Estimates, from a fitted model

Per our discussion, Rb₂Zn(SnO₃)₂ has an ML-estimated band gap of 3.59 electron-volts.
Per our discussion, CrAsS4 has an ML-estimated band gap of 1.52 electron-volts.